Properties predicted by machine learning for known or invented materials:

Calculations on ordered Na0.25Li0.75InF4 (space group P1) with ML-r2SCAN+U yield a predicted E_gap of 5.14 eV.